Neural-network predictions for possibly hypothetical materials (not calculations):

ML-r2SCAN with HSE06 band edges gives selenium at the arsenic position in monoclinic Zn₂Si₂As₃P (C2) (at the allowed chemical potentials that minimize its formation energy) (remark: further charges may be stable) a formation energy with Fermi level at valence band top (charge 0) of 1.65 eV.
ML-r2SCAN shifted to the HSE06 gap gives orthorhombic Ba₂Y₄FePtO₁₀ (Cmmm) a direct absorption at 589 nm of 0.0 per μm.
ML-DFT (r2SCAN) gives NaPdTaS5 (C2/c) an elastic constant (C33) of 96 GPa.
ML-DFT (r2SCAN) predicts that orthorhombic Nd₄S₂Cl₅ (Pmmn) has a reflectance (550 nm) of 13.4 %.